Surrogate-model predictions

| Compound | Method | Remark | Work of separation [J/m²] |
|---|---|---|---|
| Pnnm CuSe2(001) on Pna21 ZnSiN2(120) | ML-estimated r²SCAN+rVV10 | this method failed a lab check: work of separation | 1.18 |
| film of Fm-3m HfN(100) on I4/mmm Ba2PbO4(001) | ML-estimated r²SCAN+rVV10 | this method failed a lab check: work of separation | 3.19 |
| film of P4_2/mnm RuO2(101) on Pbcn W2C(010) | ML-estimated r²SCAN+rVV10 | - | 4.03 |
| film of Pnnm OsSb2(101) on P6_3/mmc InGaO3(10-12) | ML-estimated r²SCAN+rVV10 | - | 1.54 |
| film of P4/mmm TaRu(101) on C2/c GdNbO4(22-1) | ML-estimated r²SCAN+rVV10 | this method failed a lab check: work of separation | 2.21 |
| film of C2/m TiO(001) on I4_1/amd Sn(110) | ML-estimated r²SCAN+rVV10 | - | 1.62 |
| film of Pna2_1 ZnSiN2(010) on I4/mmm Ba4As2O(001) | ML-estimated r²SCAN+rVV10 | - | 1.55 |
| film of C2/m As2Te3(001) on R-3 BiI3(01-12) | ML-estimated r²SCAN+rVV10 | - | 0.23 |
| film of P4_2/mnm TiO2(110) on P-4m2 HgCdTe2(100) [zincblende (110)] | ML-estimated r²SCAN+rVV10 | - | 0.55 |
| film of P6_3/mmc Tb(0001) on R-3c Al2O3(0001) | ML-estimated r²SCAN+rVV10 | this method failed a lab check: work of separation | 2.27 |
| P213 PtAl(100) on P2/c ScNbO4(010) | ML-estimated r²SCAN+rVV10 | this method failed a lab check: work of separation | 1.39 |
| film of P-3m1 Ag2BaS2(0001) on Fm-3m ZrO2(110) | ML-estimated r²SCAN+rVV10 | - | 0.98 |
| film of Pnma Ir3Si4(100) on Pnma SrNbO3(010) | ML-estimated r²SCAN+rVV10 | - | 2.18 |
| film of P-3m1 Ni2In3(0001) on Fm-3m TaN(100) | ML-estimated r²SCAN+rVV10 | - | 1.46 |
| P-3m1 ThCu2P2(0001) on P63mc CdS(10-10) | ML-estimated r²SCAN+rVV10 | - | 0.94 |
| film of P6/mmm TaB2(0001) on Pnnm InS(010) | ML-estimated r²SCAN+rVV10 | this method failed a lab check: work of separation | 3.41 |
| film of P6_3/m Nb3S4(10-10) on Pm-3m TlCl(110) | ML-estimated r²SCAN+rVV10 | this method failed a lab check: work of separation | 1.14 |
| film of P6_3/mmc CuS(0001) on Pm-3m YPd3(111) | ML-estimated r²SCAN+rVV10 | - | 2.14 |
| film of P4/mmm BaNb4O6(001) on P6/mmm CoSn(10-10) | ML-estimated r²SCAN+rVV10 | - | 1.36 |
| film of Pm-3m YB6(111) on P6_3/mmc NiSb(10-10) | ML-estimated r²SCAN+rVV10 | - | 0.85 |
| Ag(001) on LiTaO3(11−20) (lithium niobate type) | ML-estimated r²SCAN+rVV10 | this method failed a lab check: a work of adhesion's change between two substrates | 0.77 |
| film of Pa-3 PdSb2(100) on Pm-3m LaMg(100) | ML-estimated r²SCAN+rVV10 | - | 2.23 |
| Ti(0001) on SrO(110) (rock salt type) | ML-estimated r²SCAN+rVV10 | this method failed a lab check: a work of adhesion's change between two substrates | 2.28 |
| film of P6_3/mmc WB2(10-12) on Cmc2_1 BaZnF4(110) | ML-estimated r²SCAN+rVV10 | this method failed a lab check: work of separation | 1.31 |